Rough figures, taken from calculations and perturbed at random.

Here the electron Schottky barrier for a TaB₂ contact to β-Ga₂O₃(100) (remark: this method failed its lab check) is given by approximate r²SCAN with HSE06 band edges as about 0.5 eV.
Applied to Cl as an interstitial at the interface of Ge on Si(110) (1.59×10¹⁴ per cm²) (remark: another sort of site lies lower), approximate r2SCAN gives the partitioning energy (bulk Ge minus bulk Si) as about -0.11 eV.
System: C on N's site next to O on N's site in Si2N2O (Cmc21) (remark: C_N–O_N(0) has rearranged away from the named sites); functional: approximate HSE06; association energy for neutral defects (positive means attraction): 2.88 eV.
The approximate r2SCAN relative energy of an interstitial in the bulk of Si₀.₇₅Ge₀.₂₅ (main interface site as zero) for N_Ge or N_Si at the interface between Si and the Si₀.₇₅Ge₀.₂₅(001) substrate (1.66×10¹⁴ per cm²) (remark: another sort of site lies lower; the alloy is an ordered stand-in; a nearly equal site gives another shift) is -0.37 eV.
Property: transition level ε(4+/2+) measured from the VBM; system: a strontium substitutional on hafnium adjacent to a carbon substitutional on oxygen in monoclinic HfO₂ (remark: C_O–Sr_Hf(+4) may not be converged); approximate r2SCAN value: 1.80 eV.
Method: approximate HSE06; property: association energy for neutral defects (positive means attraction); structure: a substitutional indium atom adjacent to a substitutional aluminum atom in diamond cubic Si; value: about 1.14 eV.
Within approximate r2SCAN, the metastable transition level ε(4+/3+) measured from the VBM for a hydrogen interstitial defect adjacent to a nitrogen substitutional on oxygen in tetragonal GeO₂ (remark: N_O–H_i(+4) may not be converged) comes to 0.1 eV.
If you need the association energy for neutral defects (positive means attraction) for a vacant tin site adjacent to a niobium substitutional on tin in rutile SnO₂ (remark: the host may rearrange around Nb_Sn–v_Sn(0); Nb_Sn–v_Sn can rearrange into a lower defect; v_Sn(0) can rearrange into a lower defect; the host may rearrange around v_Sn(0); v_Sn can rearrange into a lower defect), approximate HSE06 gives 3.20 eV.
